According to ML-r2SCAN, F1 In1 Na1 O4 P1 in C2/c has an effective mass of electrons of 0.48 m_0. At the ML-r2SCAN level, the a-SiO2–Be3Pt interface (remark: a learned potential made the glass; this method failed a lab check) shows an effective work function of 4.06 eV. At the ML-r2SCAN level, amorphous Si–Ta–Ti–O–N (30.7 at.% Si, 3.2 at.% Ta, 1.4 at.% Ti, 49.8 at.% O and 14.9 at.% N) (remark: a learned potential made the glass) shows an energy of formation of -2.40 eV/atom. According to ML-r²SCAN+rVV10, tantalum(110) deposited on lanthanum oxyorthosilicate (−101) (remark: this method failed a lab check) has a work of separation W_sep of 1.53 J/m^2. At the ML model of a dielectric-dependent hybrid + spin-orbit coupling level, β-Al1.5In0.5O3/β-Al1.25In0.25Ga0.5O3 on β-Ga2O3(001) (remark: this method failed a lab check) shows a valence band step from β-Al1.25In0.25Ga0.5O3 to β-Al1.5In0.5O3 of -0.05 eV. At the ML-r2SCAN level, amorphous Ga40Sn32In28 oxide (remark: a learned potential made the glass) shows a static dielectric constant of 14.1. At the ML model of a dielectric-dependent hybrid + spin-orbit coupling level, the BaHfxTi1−xO3 (x = 0.25)/strontium hafnate interface, coherently strained to (001)-oriented Ba0.5Pb0.5HfO3 (remark: this method failed a lab check) shows a conduction band step from BaHf0.25Ti0.75O3 to SrHfO3 of 2.42 eV. At the ML-HSE06 + spin-orbit coupling level, the In0.125Al0.6875Ga0.1875N/gallium nitride interface, coherently strained to (0001)-oriented AlN (remark: this method failed a lab check) shows a conduction band step from In0.125Al0.6875Ga0.1875N to GaN of -0.33 eV.